1. rhombohedral LaScZn17 [R3m]: ML-r²SCAN room-temperature resistivity 22.8 uOhm cm
2. NbFe2B2Mo [Pnma]: ML-r²SCAN room-temperature resistivity 57 uOhm cm
3. cubic GdNb2 [Fd-3m]: ML-PBEsol room-temperature resistivity 59 uOhm cm
4. ZrWC2 [R-3m]: ML-PBEsol room-temperature resistivity 32.9 uOhm cm
5. orthorhombic Y11AlIn5Ag2 [Pbam]: ML-r²SCAN room-temperature resistivity 159 uOhm cm
6. BaRh5P3 [Cmcm]: ML-PBEsol room-temperature resistivity 97 uOhm cm
7. orthorhombic HfTaN3 [Cmcm]: ML-r²SCAN room-temperature resistivity 60 uOhm cm
8. monoclinic Nb2Te4AuSe4 [Cc]: ML-r²SCAN room-temperature resistivity 153 uOhm cm
9. hexagonal YZrNi [P-6]: ML-r²SCAN room-temperature resistivity 129 uOhm cm
10. hexagonal BaCuP [P63/mmc]: ML-r²SCAN room-temperature resistivity 64 uOhm cm
11. Y2AgAu3Zn4 [I-4m2]: ML-r²SCAN room-temperature resistivity 23.4 uOhm cm
12. tetragonal K6SrBi [P4/nmm]: ML-PBEsol with spin–orbit coupling room-temperature resistivity 16.9 uOhm cm
13. tetragonal calcium nickel nitride (CaNiN) [P42/mmc]: ML-r²SCAN room-temperature resistivity 5.2 uOhm cm
14. cubic Ir3Pt [Fm-3m]: ML-PBEsol room-temperature resistivity 8.0 uOhm cm
15. tetragonal PtAg8 [I4/mmm]: ML-r²SCAN room-temperature resistivity 2.87 uOhm cm
16. HfVRu2 [Fm-3m]: ML-r²SCAN room-temperature resistivity 45.8 uOhm cm